Calculated results with some random noise added

{"formula": "monoclinic ZrO2", "sg": "P21/c", "case": "Al substituting for Zr next to Ga replacing a Zr atom", "xc": "approximate HSE06", "remark": "the host may rearrange around Al_Zr–Ga_Zr(+1); the host may rearrange around Al_Zr(+1)", "defect-pair binding energy for Al_Zr(+1) + Ga_Zr(0) → Al_Zr–Ga_Zr(+1) [eV]": 1.69}
{"formula": "rhombohedral LaAlO3", "case": "N-on-O substitution adjacent to the Al vacancy", "xc": "approximate HSE06", "remark": "N_O–v_Al(+5) may not be converged; the host may rearrange around N_O–v_Al(+4)", "+5/+4 charge-state transition energy above the VBM [eV]": 0.82}
{"formula": "θ-Al2O3", "case": "interstitially diffusing Zr, q = +2", "xc": "approximate HSE06", "diffusion barrier (along [0 0 1]) [eV]": 2.05}
{"formula": "silicon", "case": "Au at a site normally held by Si directly beside N on the Si sublattice", "xc": "approximate HSE06", "binding energy with pair and constituents neutral [eV]": 1.73}
{"formula": "monoclinic HfO2", "sg": "P21/c", "case": "Ta at a Hf site beside Mg on the Hf site", "xc": "approximate HSE06", "energy of the -2/-3 transition below the conduction band bottom [eV]": -0.29}
{"formula": "quartz (SiO2)", "sg": "P3221", "case": "complex of N replacing an O atom and a vacancy on the O site", "xc": "approximate HSE06", "remark": "N_O–v_O(0) has rearranged away from the named sites", "binding energy (positive if they attract) (Fermi level at mid-gap) [eV]": 1.55}
{"formula": "wurtzite GaN", "sg": "P63mc", "case": "P_N-V_N complex", "xc": "approximate HSE06", "transition level above valence band (+3/+1) [eV]": 0.59}
{"formula": "β-Ga2O3", "case": "Fe on Ga's site", "xc": "approximate HSE06", "+1/0 level relative to the VBM [eV]": 0.66}